formula, space group, functional, remark, result
Ba(IO₃)₂·H₂O, C2/c, ML-HSE06, -, predicted band gap 5.23 eV
AgHgInTe3, C2221, ML-r2SCAN+rVV10, -, shear modulus G 13.2 GPa
amorphous Cu56Mg25Al19 oxide, -, ML-r2SCAN+rVV10, a learned potential made the glass, material density 4.35 g cm⁻³
Mg₂Cu₆P₅, I4/mmm, ML-r²SCAN, -, predicted band gap 0.00 eV